Provenance: each value below was estimated by a machine-learned model emulating the named method, and none was calculated or measured. Some random noise has been added.

ML-estimated HSE06 | the Ru_Ge–Hf_i pair in diamond-cubic germanium | binding energy of the complex (neutral pair from neutral constituents, positive means attraction) | 2.3 eV
System: a pair made of a Ni interstitial and substitutional Ta on the Si site in zinc-blende SiGe (F-43m, ordered arrangement of the alloy atoms); functional: ML-estimated HSE06; binding energy of the complex (positive = bound) for neutral defects: 1.07 eV.
Result for the vacancy-centred SBi2V cluster in α-germanium (remark: all defects neutral), ML-estimated HSE06 level, cumulative binding energy: 5.6 eV.
The trap binding energy (last interstitial only, all species neutral, positive if trapped) that ML-estimated HSE06 assigns to the Au interstitial attached to the Mg2V complex in α-germanium is 3.2 eV.
With ML-estimated HSE06, the Eb (positive = bound) for neutral defects for a complex of silicon-site zirconium and an interstitial gold atom in zinc-blende SiGe (#216, compositionally ordered alloy) is 2.6 eV.
With the ML-estimated HSE06 functional, the total association energy (energy released when the vacancy and all dopants come together, all species neutral) for a vacancy with one N and three Sb on neighbouring lattice sites in Si-I works out to 7.4 eV.
Here the binding energy Eb (neutral pair from neutral constituents, positive means attraction) for the F-Se pair (F(i)–Se(Ge)) in zinc-blende Si0.5Ge0.5 (an ordered alloy) is given by ML-estimated HSE06 as 1.81 eV.
For a Co interstitial defect next to Re at a substitutional site (Coᵢ–Re(Ge)) in diamond-cubic Ge (Fd3̄m), the ML-estimated HSE06 pairing energy (neutral pair from neutral constituents, > 0 is attractive) is 1.6 eV.
The ML-estimated HSE06 number for the Eb (energy cost of separating the pair) for neutral pair from neutral constituents of C on Ge's site next to Fe on Ge's site in diamond-cubic Ge (Fd-3m) is about 0.5 eV.
For reference, the ML-estimated HSE06 binding energy of the complex (neutral pair from neutral constituents, energy cost of separating the pair) for a Co atom occupying a Si lattice site adjacent to an interstitial H atom in zinc blende GeSi (alloy with ordered site occupancy) is 2.44 eV.
For a system consisting of interstitial Na added to a vacancy with two As on neighbouring lattice sites in diamond cubic silicon, the ML-estimated HSE06 capture energy (drop in energy on adding one neutral interstitial to the neutral cluster) is 2.3 eV.
In the ML-estimated HSE06 description of the complex formed when Mo at an interstitial site joins a vacancy decorated with two Al on adjacent substitutional sites in diamond cubic Si (Fd-3m) (remark: all defects neutral), the incremental interstitial binding energy is about 2.0 eV.
Evaluating the interstitial trapping energy (energy before capture minus energy after, neutral charge states throughout) for a monovacancy with two Mg substituted in its first shell in Si-I after capturing the Pd_i defect with ML-estimated HSE06 gives 2.2 eV.
Using ML-estimated HSE06, we find that the binding energy (positive if they attract) (between neutral defects) for H(Ge)–Oᵢ in diamond-cubic Ge (Fd-3m) is 1.4 eV.
For the complex binding energy (neutral defects, positive if bound) for a Ca–Be defect pair (Ca(Si)–Be(Si)) in zinc-blende SiGe (F4̄3m, no. 216, long-range-ordered alloy), the ML-estimated HSE06 value is 1.4 eV.
